Estimates from a network trained on simulations (not simulated directly)

Task: estimate the ML-r2SCAN+D3 result for amorphous As5Ge22Se47Si26 (remark: a learned potential made the glass).
Answer: estimated E_g (without band tails) 1.65 eV